{"formula": "Y3ONS2", "sg": "C2/m", "xc": "ML-r2SCAN", "phonon free energy at 1000 K [meV atom⁻¹]": -283}
{"formula": "Ba3Co2O4Cl2", "sg": "I4/mmm, tetragonal", "xc": "ML-r²SCAN+U", "phonon free energy at 1000 K [meV atom⁻¹]": -351}
{"formula": "Mg4OSe2S", "sg": "I-42m, tetragonal", "xc": "ML-r2SCAN", "phonon free energy at 1000 K [meV atom⁻¹]": -308}
{"formula": "Au3ZnGa2", "sg": "Pmmn, orthorhombic", "xc": "ML-r2SCAN", "phonon free energy at 1000 K [meV atom⁻¹]": -523}
{"formula": "Si2SbTe2", "sg": "P6_3/mmc, hexagonal", "xc": "ML-r²SCAN+rVV10", "phonon free energy at 1000 K [meV atom⁻¹]": -418}
{"formula": "AgBaZr2F11", "sg": "I4/m, tetragonal", "xc": "ML-r2SCAN", "phonon free energy at 1000 K [meV atom⁻¹]": -307}
{"formula": "FeCrF6", "sg": "R-3, rhombohedral", "xc": "ML-r²SCAN+U", "phonon free energy at 1000 K [meV atom⁻¹]": -237}
{"formula": "Li3VSe2S2", "sg": "Cmm2, orthorhombic", "xc": "ML-r2SCAN", "phonon free energy at 1000 K [meV atom⁻¹]": -336}
{"formula": "cadmium diphosphide", "sg": "P4_32_12, tetragonal", "xc": "ML-r2SCAN", "phonon free energy at 1000 K [meV atom⁻¹]": -340}
{"formula": "Cd2Mg2TeSe3", "sg": "C2, monoclinic", "xc": "ML-r²SCAN+rVV10", "phonon free energy at 1000 K [meV atom⁻¹]": -448}
{"formula": "Rb2KLaF6", "sg": "P21/c", "xc": "ML-r2SCAN", "phonon free energy at 1000 K [meV atom⁻¹]": -438}
{"formula": "ScAl2SbP6", "sg": "C2/m, monoclinic", "xc": "ML-r2SCAN", "phonon free energy at 1000 K [meV atom⁻¹]": -289}